Estimates, from a fitted model

For each compound: ML-estimated forbidden gap [eV]; ML-estimated Young's modulus [GPa]; ML-estimated Debye temperature [K]
CrCl₁.₉₈Br₀.₀₂: 3.3 28.3 206
lithium aluminum iron oxide (LiAl₀.₉Fe₀.₁O₂): 4.8 142 698
SmSiClO₃: 6.5 120 418
erbium barium gallium oxide (ErBa₃Ga₄O₁₂): 4.5 112 369
lithium potassium copper telluride (LiK₂CuTe₄): 0.9 25.5 164
silver bismuth tantalum oxide (AgBi₀.₂₅Ta₀.₇₅O₃): 2.5 148 322
CuCSN₀.₉₅P₀.₀₅I₀.₀₁: 3.8 40.5 257
AgScSiO4: 4.1 127 451
rubidium hafnium bismuth sulfide (Rb₂HfBiS₄): 1.5 46.2 196
lead barium oxide (Pb₂.₇₅Ba₀.₂₅O₄) (P4₂/mbc, No. 135): 2.1 55 202
gadolinium zinc selenide (Gd₂ZnSe₄): 2.0 63 219
PrBiSe₂O: 0.72 74 196
K₂SrAs₂O₇: 4.9 59 335
Ge₁.₅Sn₀.₅Se₃S: 2.1 31.2 186
aluminum indium gallium antimonide (AlIn₈Ga₄Sb₁₃): 0.43 62 225
iron tin telluride (Fe₀.₉₆₆Sn₀.₀₈₄Te): 0.46 51 193
cobalt calcium silver fluoride (Co₃Ca₃AgF₂₀): 2.4 37.9 278
Cu₂Sn₀.₆Si₀.₄S₃: 1.4 77 305
sodium lithium silver oxide (Na₀.₃Li₀.₇AgO): 2.1 55 257
Rb₂TiI₄F₂: 1.1 17.1 124
intermetallic RbBeBi: 0.59 41.6 189
Tm₃WO₆Cl₃: 3.5 129 317
Tl₂SbP₂S₇: 2.2 25.3 170
YbBS3: 2.1 70 289
CsO₁.₈N₀.₂: 3.3 18.6 144
CoPbTe₂O₇: 2.5 123 332
cesium erbium zinc sulfide (CsErZnS₃): 3.3 51 221
RbMgCO3Cl: 7.0 59 357
Na3SF: 4.2 63 427
aluminum potassium indium chloride (AlK₀.₂In₀.₈Cl₄): 4.6 11.8 145
KCl₀.₇I₀.₃: 6.9 19.9 184
NaFe₀.₉Ti₀.₁W₂O₈: 2.3 113 365